Estimated by a model fitted to DFT

At the ML-predicted HSE06 level, Ga on Al's site next to interstitial Ni in alpha-Al2O3 in R-3c (remark: shallow levels aren't counted) shows an E(0/2-) - E$_{VBM}$ of 7.15 eV.
At the ML-estimated HSE06 level, the Be$_\text{Hf}$–Fe$_\text{Hf}$ center in ferroelectric orthorhombic HfO$_2$ (remark: shallow levels aren't counted) shows an E(2-/3-) - E$_{VBM}$ of 1.97 eV.
At the ML-predicted HSE06 level, the B$_\text{Ga}$–Br$_\text{N}$ center in wurtzite GaN (remark: shallow levels aren't counted) shows an E(2+/0) - E$_{VBM}$ of 2.83 eV.
At the ML-predicted HSE06 level, the Be$_\text{Zr}$–Fe$_\text{i}$ center in monoclinic ordered Hf$_{0.5}$Zr$_{0.5}$O$_2$ in Pc (alloy in an ordered configuration) (remark: shallow levels aren't counted) shows an E(2-/3-) - E$_{VBM}$ of 5.53 eV.
At the surrogate HSE06 level, Ag on Si's site next to interstitial N in diamond cubic Si in Fd-3m (remark: shallow levels aren't counted) shows an E(+/0) - E$_{VBM}$ of 0.21 eV.
According to ML-predicted HSE06, Li on Zn's site next to Si on O's site in wurtzite ZnO in P63mc (remark: shallow levels aren't counted) has an E(+/0) - E$_{VBM}$ of 1.71 eV.
According to ML-estimated HSE06, interstitial Cr next to interstitial Cu in zinc-blende GaAs in F-43m (remark: shallow levels aren't counted) has an E(0/-) - E$_{VBM}$ of 1.28 eV.
According to estimated HSE06, the F$_\text{O}$–Na$_\text{Zr}$ center in monoclinic ZrO$_2$ in P2$_1$/c (remark: shallow levels aren't counted) has an E(0/2-) - E$_{VBM}$ of 1.47 eV.
According to ML-estimated HSE06, Sr on Si's site next to interstitial O in α-quartz SiO2 in P3221 (remark: shallow levels aren't counted) has an E(2-/4-) - E$_{VBM}$ of 5.71 eV.
According to ML-predicted HSE06, the Ga$_\text{i}$–Ni$_\text{i}$ center in monoclinic Ga$_2$O$_3$ (remark: shallow levels aren't counted) has an E(5+/3+) - E$_{VBM}$ of 1.89 eV.
At the ML-predicted HSE06 level, the Fe$_\text{Al}$–Co$_\text{i}$ center in rhombohedral LaAlO$_3$ in R-3c (remark: shallow levels aren't counted) shows an E(2+/+) - E$_{VBM}$ of 2.59 eV.
At the ML-estimated HSE06 level, the V$_\text{Ge}$–C$_\text{i}$ center in rutile GeO$_2$ in P4$_2$/mnm (remark: shallow levels aren't counted) shows an E(3+/2+) - E$_{VBM}$ of 0.48 eV.